# Predictions of a model fitted to DFT (not first-principles results)

ML-r²SCAN run on LaPt4Bi (F-43m) finished: C11 = 203 GPa
ML-r2SCAN+rVV10 run on Te8H24Br3N4O4Ge (C2) finished: C11 = 35 GPa
ML-r2SCAN+rVV10 run on GeO2S (P-42_1m) finished: C11 = 98 GPa
ML-r²SCAN run on K3BaLi6Pt2 intermetallic (C2/m) finished: C11 = 22 GPa
ML-r²SCAN run on Sc3IrGa3Si2 (P-62m) finished: C11 = 210 GPa
ML-r²SCAN run on Sc5TiNi4 intermetallic (P4/mmm) finished: C11 = 161 GPa
ML-r²SCAN run on CaLa2Pd2 intermetallic (R-3) finished: C11 = 65 GPa
ML-r²SCAN run on Zn8Ga intermetallic (I4/mmm) finished: C11 = 106 GPa
ML-r2SCAN+rVV10 run on C8H8TlN6S2 (P2_1/c) finished: C11 = 23 GPa
ML-r2SCAN+rVV10 run on C16H24I2N2O4 (P-1) finished: C11 = 20 GPa
ML-r²SCAN run on La4MgCu11 (C2/m) finished: C11 = 106 GPa
ML-r2SCAN+rVV10 and r2SCAN run on Y2AlIn2Se8S (P213) finished: C11 = 80 GPa
ML-r2SCAN+U run on KMo(SO4)2 (P-3) finished: C11 = 70 GPa
ML-r²SCAN run on Mg2PtFe intermetallic (P4/mmm) finished: C11 = 140 GPa
ML-r²SCAN run on La6WBi2 intermetallic (P-62m) finished: C11 = 74 GPa
ML-r²SCAN run on Mg2Ni3Au intermetallic (R-3m) finished: C11 = 205 GPa
ML-r²SCAN run on Sr5In6Ga4Cu3Ag2 (Cmcm) finished: C11 = 87 GPa
ML-r²SCAN run on La4AlGaCu2 intermetallic (R3m) finished: C11 = 74 GPa
ML-r²SCAN run on Mn4GeAs3 (Pmm2) finished: C11 = 120 GPa
ML-r²SCAN run on TiMoCrNi intermetallic (F-43m) finished: C11 = 311 GPa
ML-r²SCAN run on AgCuIn2Se4 (I-42m) finished: C11 = 72 GPa
ML-r²SCAN run on LaYRhPd (F-43m) finished: C11 = 126 GPa
ML-r²SCAN run on Ca2Sc3Sn3PdW18 (P-1) finished: C11 = 295 GPa
ML-r²SCAN run on Pt5Ag4 intermetallic (I4/mmm) finished: C11 = 280 GPa
ML-r2SCAN+rVV10 run on sodium aluminum selenide (NaAlSe2) (C2/c) finished: C11 = 51 GPa
ML-r2SCAN+U run on SrBeMgF6 (P-31c) finished: C11 = 115 GPa
ML-r²SCAN run on ErSnAs2Pd8Au4 (C2/m) finished: C11 = 188 GPa
ML-r²SCAN run on BaCu2Al2 (I4/mmm) finished: C11 = 108 GPa
ML-r2SCAN+U run on HfNb3VBi9O35 (P-1) finished: C11 = 208 GPa
ML-r²SCAN run on CaRhRu2 intermetallic (P6_3/mmc) finished: C11 = 250 GPa
ML-r2SCAN+U run on Mn2(SeO4)3 (R-3) finished: C11 = 76 GPa
ML-r2SCAN+rVV10 run on P4N4Cl8 (P42/n) finished: C11 = 28 GPa